ML estimates for known or invented materials (not first-principles results).

Formula	Space group	Method	Estimated band-gap energy [eV]
Cs2Si2H2Pt3Se7	Fmmm	ML-HSE06 with spin-orbit coupling	2.28
Y2In7N9	Fm-3m	ML-HSE06	1.42
molybdenum(II) oxide	I4/mmm	ML-HSE06	0.00
Sr4CaHgAs2Br3Cl3	P3	ML-HSE06	1.79